Estimated by a model fitted to DFT

surrogate r2SCAN+rVV10 predicts that full-Heusler Co2FeAl(110) with a face-centered cubic Ac(110) overlayer has a work of separation of 2.56 J/m2.

surrogate r2SCAN+rVV10 gives orthorhombic BaAg2(011) with a cubic YH2(111) overlayer a work of separation of 0.86 J/m2.

surrogate r2SCAN+rVV10 predicts that a Ru(0001)/NbB(111) (CrB type) stack (remark: this method has passed no lab check, and failed one on pairs that react) has a work of separation of 5.29 J/m2.

surrogate r2SCAN+rVV10 gives cubic Ir(100) with a monoclinic Co2Al9(001) overlayer a work of separation of 7.12 J/m2.